Estimated by a model fitted to DFT

compound	space group	case	functional	result
alpha-quartz SiO2	P3221	substitutional P on the O site immediately neighbouring an extra N atom between lattice sites	ML-predicted HSE06	charge-conserving binding energy for P_O(0) + N_i(0) → P_O–N_i(0) 3.08 eV
3C-SiC	F-43m	boron at a silicon site next to substitutional gallium on the silicon sublattice	surrogate HSE06	stabilization energy of the pair in B_Si(-1) + Ga_Si(-1) → B_Si–Ga_Si(-2) -0.47 eV